Estimated by a model fitted to DFT

surrogate HSE run on zinc-blende ZnS (F-43m), Ag on Zn's site next to Te on S's site finished: binding energy E_b (> 0 is attractive) for Ag_Zn (q = 0) + Te_S (q = +1) ⇌ (Ag_Zn-Te_S) (q = +1) = 0.83 eV
ML-estimated HSE run on fluorite CeO2, Mg–O complex (Mg_Ce–O_i) finished: binding energy E_b (> 0 is attractive) for neutral defects = 1.58 eV
ML-HSE run on Ge, Au–Au complex (Au_Ge–Au_Ge) finished: binding energy E_b (> 0 is attractive) for Au_Ge (q = -1) + Au_Ge (q = -1) ⇌ (Au_Ge-Au_Ge) (q = -2) = 0.82 eV
surrogate HSE run on fluorite CaF2, Cu–O complex (Cu_Ca–O_F) finished: binding energy E_b (> 0 is attractive) for Cu_Ca (q = 0) + O_F (q = +1) ⇌ (Cu_Ca-O_F) (q = +1) = 1.07 eV
ML-HSE run on h-BN (P63/mmc), Sr–Y complex (Sr_B–Y_B) finished: binding energy E_b (> 0 is attractive) for Sr_B (q = +1) + Y_B (q = 0) ⇌ (Sr_B-Y_B) (q = +1) = 1.92 eV
ML-HSE run on diamond cubic Si (Fd-3m), Ru on Si's site next to interstitial Cl (remark: shallow levels aren't counted) finished: (0/+) level relative to the valence band maximum = 0.8 eV
ML-predicted HSE run on α-quartz SiO2 (P3221), Cu–Na complex (Cu_i–Na_i) finished: binding energy E_b (> 0 is attractive) for neutral defects = 3.96 eV
estimated HSE run on zincblende SiGe (F-43m), Sb–F complex (Sb_Si–F_i), an ordered alloy (remark: shallow levels aren't counted) finished: (0/2+) level relative to the valence band maximum = 0.01 eV
ML-HSE run on bixbyite In2O3, C–Fe complex (C_O–Fe_i) (remark: shallow levels aren't counted) finished: (2+/4+) level relative to the valence band maximum = 1.97 eV
surrogate r²SCAN run on tetragonal ZrO2, Sn interstitial migration, charge state +2 finished: migration barrier = 1.97 eV
estimated HSE run on HfZrO4 (Pc), C on Zr's site next to interstitial N, an ordered alloy finished: binding energy E_b (> 0 is attractive) for C_Zr (q = 0) + N_i (q = +2) ⇌ (C_Zr-N_i) (q = +2) = 2.31 eV
estimated HSE run on GaAs, Te–C complex (Te_As–C_i) finished: binding energy E_b (> 0 is attractive) for Te_As (q = +1) + C_i (q = 0) ⇌ (Te_As-C_i) (q = +1) = 0.24 eV